At the ML-DFT-r2SCAN level, Ti3PO2 (#194) shows a bulk modulus of 178 GPa.
At the ML-DFT-r2SCAN level, Y3HfNb9Fe5 (Cmmm) shows a cohesive energy Ec including the spin-orbit interaction of 5.4 eV atom⁻¹.
According to ML-r2SCAN+rVV10, Cd4MgSe5 (#160) (temp. 300 K) has a v_median of heat-carrying phonons of 1.7 km s⁻¹.
At the ML-DFT-r2SCAN level, Ag4RhMg5 (#123) shows an imaginary dielectric function ε2 (interband only) at 1.5 eV of 13.
At the ML-DFT-r2SCAN level, IrSn3Ba (#47) shows a reflectance at 550 nm of 51 %.
At the ML-r2SCAN+U level, CrHg15Ti32O64 (#82) shows a volume magnetization μ0M of 0.02 T.
According to ML-r2SCAN+rVV10, NpPbLi2Cl8 (#2) has an energy offset of the next same-spin conduction band of 0.1 eV.
According to ML-DFT-r2SCAN, NbNiPt (Pmmm) has a cohesive energy of 6.1 eV atom⁻¹.
At the ML-DFT-r2SCAN level, Co2Si5Ge2 (#123) shows an elastic tensor component C33 of 258 GPa.
According to ML-r2SCAN+rVV10, LaNaSe2 (#166) has a S-wave velocity VS of 2.2 km s⁻¹.
At the ML-r2SCAN+rVV10 shifted to the HSE06 gap level, PH4InCl4 (P3) shows a long-wavelength Δn of 0.027.
At the ML-r2SCAN+rVV10 level, the Li2O(111)/Cu(001) interface shows a metal–substrate distance of 2.3 angstrom.